Learned estimates of DFT results:

Within ML-r2SCAN+rVV10 with HSE06 band edges, a film of Re (0001) on Sr$_2$TiO$_4$ (001) is found to have a Φ$_{Bn}$ of 0.31 eV. Magnesium vacancy migration in HgMg$_2$Se$_2$Te (Cmc2$_1$) (ion charge: 2, path: the easiest) was studied in ML-HSE06 on a learned potential's paths, where its migration energy equals 0.70 eV. Within an ML model of a dielectric-dependent hybrid + spin-orbit coupling, Y0.5Bi0.5ScO3/Ba0.5Pb0.5SnO3 on SrZr0.5Ti0.5O3(001) (remark: this method failed a lab check) is found to have a barrier height for electrons going from Y$_{0.5}$Bi$_{0.5}$ScO$_3$ to Ba$_{0.5}$Pb$_{0.5}$SnO$_3$ of -1.93 eV. Within ML-r²SCAN, the V$_\text{Al}^{0}$ defect in ReO3-type AlF$_3$ (Al-rich) is found to have a defect formation enthalpy ΔH$_f$ of 16.49 eV. the crystalline Ti$_3$PdC$_4$/a-ZrO$_2$ interface was studied in ML-r²SCAN (remark: a learned potential made the glass), where its work of adhesion W$_{ad}$ for rigid separation equals 1.94 J m⁻². AuIr$_2$Mg$_2$Zr (P4/mmm) was studied in ML-r²SCAN, where its electrical resistivity at 300 K equals 9.8 μΩ cm. AgF$_6$InTl$_2$ (Fm$\bar{3}$m) was studied in ML-r²SCAN, where its electronic dielectric constant equals 3.11. HfO$_6$PmSb (P4$_2$nm) was studied in ML-HSE, where its electronic dielectric constant equals 3.85. Ge$_9$Te$_4$ (I$\bar{4}$3m) was studied in ML-r2SCAN, quasi-harmonic to first order, where its direction-averaged linear expansion coefficient α$_L$(300 K) computed with the r2SCAN functional equals 9.4 10⁻⁶/K. The (111) surface of SrYMgIn (F-43m) was studied in ML-r²SCAN, where its work function φ equals 2.82 eV. the PbSnO$_3$/BaSn$_{0.5}$Ti$_{0.5}$O$_3$ interface, pseudomorphic on SrTiO$_3$(001) was studied in an ML model of a dielectric-dependent hybrid + spin-orbit coupling (remark: this method failed a lab check), where its barrier height for electrons going from PbSnO$_3$ to BaSn$_{0.5}$Ti$_{0.5}$O$_3$ equals 1.11 eV. The (001) facet of Ba$_2$O$_{16}$P$_4$SnZr (P$\bar{1}$) (from the bulk band edges) was studied in ML-r²SCAN, where its ionization potential equals 7.51 eV.